# Predictions of a model fitted to DFT for real and hypothetical materials

ML-HSE06 run on melt-quenched amorphous Ge0.62Al0.38O1.34N0.31 (remark: a learned potential made the glass) finished: estimated Eg (with band tails) = 3.88 eV
ML-HSE06 run on melt-quenched amorphous Te37Sb32S26Ge5 (remark: a learned potential made the glass) finished: estimated gap without tail states = 1.56 eV
ML-r2SCAN+D3 run on amorphous Ge12Se88 (remark: a learned potential made the glass) finished: estimated gap without tail states = 1.71 eV
ML-HSE06 run on amorphous Ge26Si74 (remark: a learned potential made the glass) finished: estimated gap without tail states = 1.97 eV
ML-HSE06 run on melt-quenched amorphous Si0.83Y0.17O1.32N0.4 (remark: a learned potential made the glass) finished: estimated Eg (with band tails) = 4.74 eV
ML-HSE06 run on melt-quenched amorphous Se48Te26Ge16Si10 (remark: a learned potential made the glass) finished: estimated gap without tail states = 1.92 eV
ML-r²SCAN run on melt-quenched amorphous Ta0.62Si0.34Ti0.04O1.98N0.22 (remark: a learned potential made the glass) finished: estimated Eg (with band tails) = 3.00 eV
ML-r²SCAN run on a-GeBaTaON (20.9 at.% Ge, 8.9 at.% Ba, 8.9 at.% Ta, 38 at.% O and 23.3 at.% N) (remark: a learned potential made the glass) finished: estimated Eg (with band tails) = 2.71 eV
ML-r²SCAN run on melt-quenched amorphous Si0.76Ti0.24O1.36N0.43 (remark: a learned potential made the glass) finished: estimated Eg (with band tails) = 2.08 eV
ML-HSE06 run on melt-quenched amorphous SiO2-TiO2-Y2O3 (molar ratio 87.3:11.2:1.5) (remark: a learned potential made the glass) finished: estimated Eg (with band tails) = 5.19 eV
ML-r²SCAN run on melt-quenched amorphous Y0.52Al0.48O0.77N0.49 (remark: a learned potential made the glass) finished: estimated Eg (with band tails) = 2.85 eV
ML-HSE06 run on melt-quenched amorphous Al0.71La0.29O0.91N0.39 (remark: a learned potential made the glass) finished: estimated Eg (with band tails) = 3.82 eV
ML-r²SCAN run on melt-quenched amorphous SiO2-La2O3-TiO2 (molar ratio 70.4:23.5:6.2) (remark: a learned potential made the glass) finished: estimated Eg (with band tails) = 3.90 eV
ML-HSE06 run on melt-quenched amorphous Si0.82Y0.18O1.25N0.44 (remark: a learned potential made the glass) finished: estimated Eg (with band tails) = 4.69 eV
ML-r2SCAN+D3 run on amorphous Si11As6S83 (remark: a learned potential made the glass) finished: estimated gap without tail states = 2.52 eV
ML-r2SCAN+D3 run on melt-quenched amorphous As44Se20Te19Sb17 (remark: a learned potential made the glass) finished: estimated gap without tail states = 1.21 eV
ML-HSE06 run on melt-quenched amorphous Se41Ge39Si13Ga7 (remark: a learned potential made the glass) finished: estimated gap without tail states = 1.79 eV
ML-r2SCAN+D3 run on melt-quenched amorphous Ge45Se45Si10 (remark: a learned potential made the glass) finished: estimated gap without tail states = 1.42 eV
ML-HSE06 run on melt-quenched amorphous S78Si14Te8 (remark: a learned potential made the glass) finished: estimated gap without tail states = 2.69 eV
ML-r²SCAN run on amorphous Si31Mg28Ta23Al18 oxide (remark: a learned potential made the glass) finished: estimated Eg (with band tails) = 4.03 eV
ML-r2SCAN+D3 run on melt-quenched amorphous S41Sb32As27 (remark: a learned potential made the glass) finished: estimated gap without tail states = 1.50 eV
ML-HSE06 run on a-SiYScON (18.2 at.% Si, 10.8 at.% Y, 8.2 at.% Sc, 59.1 at.% O and 3.8 at.% N) (remark: a learned potential made the glass) finished: estimated Eg (with band tails) = 5.06 eV
ML-r²SCAN run on melt-quenched amorphous Si0.9Sc0.1O1.62N0.22 (remark: a learned potential made the glass) finished: estimated Eg (with band tails) = 3.72 eV
ML-HSE06 run on amorphous Ge32Se44Te24 (remark: a learned potential made the glass) finished: estimated gap without tail states = 1.73 eV